# Output of a DFT surrogate (not first-principles results)

CaPt(PO4)2 (P-3), neutral Pt vacancy, Pt-rich by ML-r²SCAN => formation enthalpy 7.41 eV
VTiSr3O7 (I4mm, #107), neutral vacancy on the strontium sublattice, under strontium-rich conditions by ML-r2SCAN+U => formation enthalpy 5.39 eV
Ti3CN2 (C2/m, #12), neutral vacancy on the nitrogen sublattice, under nitrogen-rich conditions by ML-r²SCAN => formation enthalpy 3.00 eV
CrZn7Mg24Te32 (P-42m, #111), neutral vacancy on the tellurium sublattice, under tellurium-rich conditions by ML-r2SCAN+rVV10 => formation enthalpy 3.27 eV
C14H14N2O5 (P-1), neutral H vacancy, H-rich by ML-r2SCAN+rVV10 => formation enthalpy 1.85 eV
Al3TiB8 (P6/mmm, #191), neutral vacancy on the titanium sublattice, under titanium-rich conditions by ML-r²SCAN => formation enthalpy 3.19 eV
OsGaB2 (Pnma, #62), neutral vacancy on the gallium sublattice, under gallium-rich conditions by ML-r²SCAN => formation enthalpy 1.10 eV
MnNd2N3 (Immm, #71), neutral vacancy on the nitrogen sublattice, under nitrogen-rich conditions by ML-r2SCAN+rVV10 => formation enthalpy 0.97 eV
Cs4LaMnCuF12 (P2/m), neutral Cu vacancy, Cu-rich by ML-r²SCAN => formation enthalpy 2.31 eV
PuH2As2O6 (P-3m1, #164), neutral vacancy on the oxygen sublattice, under oxygen-rich conditions by ML-r2SCAN+rVV10 => formation enthalpy 2.96 eV
In7Hg6Ag4Li3S20 (I-4, #82), neutral vacancy on the silver sublattice, under silver-rich conditions by ML-r²SCAN => formation enthalpy 1.31 eV
RbCrSe2 (R3m), neutral Cr vacancy, Cr-rich by ML-r²SCAN => formation enthalpy 3.99 eV